# A fitted model's guesses for known or invented materials

1. magnesium silicide (111)/hexagonal boron nitride (0001) stack: ML-r²SCAN+rVV10 (remark: this method failed a lab check) ideal work of separation 0.32 J m⁻²
2. zirconium (0001) on a GST124 (0001) substrate: ML-r²SCAN+rVV10 with HSE06 band edges (remark: this method failed a lab check) Ec − EF at the interface -0.05 eV
3. a-ZrO₂ covered by largely disordered RhZr: ML-r2SCAN meta-GGA (remark: a learned potential made the glass) ideal work of separation with unrelaxed surfaces 4.19 J m⁻²
4. a-S₀.₅Ge₀.₂₅Se₀.₂₅: ML-r²SCAN+D3 (remark: a learned potential made the glass) predicted energy gap excluding band tails 2.18 eV
5. Sc₃Mg₂Tc (#65): ML-r2SCAN meta-GGA bare plasma frequency ωpl 2.80 eV
6. HfV₂Re (#71), (012) surface plane: ML-r2SCAN meta-GGA surface formation energy 2.81 J m⁻²
7. bismuth antimonate (BiSbO₄) (#13), Bi self-interstitial (Biᵢ), in the growth regime where the defect forms most readily: ML-r²SCAN with HSE06 band edges (remark: further charges may be stable) formation energy for EF in the middle of the band gap 3.01 eV
8. Li₂PdO₂ (001) on top of aluminum carbide (0001): ML-r²SCAN+rVV10 with HSE06 band edges band offset VBM(Li₂PdO₂) − VBM(Al₄C₃) -1.62 eV
9. tungsten mononitride (0001)/SmSF (001) stack: ML-r²SCAN+rVV10 (remark: this method failed a lab check) ideal work of separation 2.40 J m⁻²
10. BaAl2Sb2O7 (R32): ML-DD-r²SCANH with spin-orbit coupling predicted bandgap energy 5.81 eV
11. a-Al₀.₉₇Si₀.₀₃OxNy (N/(N+O) = 0.35): ML-r²SCAN with HSE06's shift (remark: a learned potential made the glass; this method failed a lab check) predicted Tauc band gap 4.48 eV
12. Nd₂Co₁₅Ga₂ (#166): ML-r2SCAN meta-GGA heat of formation -0.08 eV/atom